Surrogate-model predictions

estimated r2SCAN+rVV10 predicts that Pm-3m ZrIr3(100) on Fm-3m TiC(100) has a separation work of 3.85 J/m2.
estimated r2SCAN+rVV10 gives P63/mcm Zr5Al3C(10-11) on P63/mmc SrAgP(10-10) (remark: this method failed a lab check: work of separation) a separation work of 1.9 J/m2.